{"formula": "ErS on Si(111)", "xc": "ML-DFT-r2SCAN", "interfacial energy σ [J/m²]": 0.55}
{"formula": "Pd₂Ge–zinc telluride (001) interface", "xc": "ML-DFT-r2SCAN", "interfacial energy σ [J/m²]": 0.96}
{"formula": "NiB on Ga2AsSb(001)", "xc": "ML-DFT-r2SCAN", "interfacial energy σ [J/m²]": 0.78}
{"formula": "trivanadium silicide–β-Ga₂O₃(001) interface", "xc": "ML-DFT-r2SCAN", "interfacial energy σ [J/m²]": 0.16}
{"formula": "Sb on O-terminated diamond(111)", "xc": "ML-DFT-r2SCAN", "interfacial energy σ [J/m²]": -2.37}
{"formula": "Hf₂Cu–4H-SiC(0001) interface", "xc": "ML-DFT-r2SCAN", "interfacial energy σ [J/m²]": 1.00}
{"formula": "Mo₃Ga–silicon(100) interface, with interfacial Ti", "xc": "ML-DFT-r2SCAN", "interfacial energy σ [J/m²]": 0.88}
{"formula": "Mo₈P₅–silicon(111) interface", "xc": "ML-DFT-r2SCAN", "interfacial energy σ [J/m²]": 1.07}
{"formula": "AuCu3 on Ga2AsSb(110)", "xc": "ML-DFT-r2SCAN", "interfacial energy σ [J/m²]": 0.70}
{"formula": "VNi₂–AlGaN₂(0001) interface", "xc": "ML-DFT-r2SCAN", "interfacial energy σ [J/m²]": 1.87}
{"formula": "Er2Pt on CdSe(000-1)", "xc": "ML-DFT-r2SCAN", "interfacial energy σ [J/m²]": -1.59}
{"formula": "Er₅Si₃–zinc oxide (10-10) interface", "xc": "ML-DFT-r2SCAN", "interfacial energy σ [J/m²]": -4.20}
{"formula": "ZrCr₂–zinc telluride (001) interface", "xc": "ML-DFT-r2SCAN", "interfacial energy σ [J/m²]": 0.38}
{"formula": "indium bismuthide–silicon(111) interface, with interfacial P", "xc": "ML-DFT-r2SCAN", "interfacial energy σ [J/m²]": 0.41}
{"formula": "erbium monosulfide–silicon(100) interface, with interfacial Sc", "xc": "ML-DFT-r2SCAN", "interfacial energy σ [J/m²]": 0.40}
{"formula": "TaPd₂–gallium nitride (10-10) interface", "xc": "ML-DFT-r2SCAN", "interfacial energy σ [J/m²]": 1.40}
{"formula": "NiAs on diamond(001)", "xc": "ML-DFT-r2SCAN", "interfacial energy σ [J/m²]": 3.96}
{"formula": "VNi₂Ga–silicon(100) interface, with interfacial Sb", "xc": "ML-DFT-r2SCAN", "interfacial energy σ [J/m²]": 0.40}
{"formula": "NiAs2 on diamond(110)", "xc": "ML-DFT-r2SCAN", "interfacial energy σ [J/m²]": 4.12}
{"formula": "pentamagnesium digallide–H-terminated diamond(110) interface", "xc": "ML-DFT-r2SCAN", "interfacial energy σ [J/m²]": -0.12}
{"formula": "yttrium dodecaboride–zinc sulfide (110) interface", "xc": "ML-DFT-r2SCAN", "interfacial energy σ [J/m²]": 1.57}
{"formula": "AgZn on GaAs(110)", "xc": "ML-DFT-r2SCAN", "interfacial energy σ [J/m²]": 0.81}
{"formula": "TaRh3 on AlSb(110)", "xc": "ML-DFT-r2SCAN", "interfacial energy σ [J/m²]": 0.29}
{"formula": "vanadium diantimonide–germanium(111) interface", "xc": "ML-DFT-r2SCAN", "interfacial energy σ [J/m²]": 0.77}
{"formula": "Ni₅Ga₃–aluminum nitride (000-1) interface", "xc": "ML-DFT-r2SCAN", "interfacial energy σ [J/m²]": 2.12}
{"formula": "RhGa on c-BN(110)", "xc": "ML-DFT-r2SCAN", "interfacial energy σ [J/m²]": 3.76}
{"formula": "hafnium trialuminide–InGaAs₂(110) interface", "xc": "ML-DFT-r2SCAN", "interfacial energy σ [J/m²]": 0.95}
{"formula": "Nb₃Ir–AlGaSb₂(001) interface", "xc": "ML-DFT-r2SCAN", "interfacial energy σ [J/m²]": 0.90}
{"formula": "magnesium–boron phosphide (001) interface", "xc": "ML-DFT-r2SCAN", "interfacial energy σ [J/m²]": 0.51}
{"formula": "ScRh₃–InAlAs₂(001) interface", "xc": "ML-DFT-r2SCAN", "interfacial energy σ [J/m²]": 0.00}
{"formula": "CaAl2 on InAs(001)", "xc": "ML-DFT-r2SCAN", "interfacial energy σ [J/m²]": -0.32}
{"formula": "TiCr₂–cadmium sulfide (0001) interface", "xc": "ML-DFT-r2SCAN", "interfacial energy σ [J/m²]": -0.34}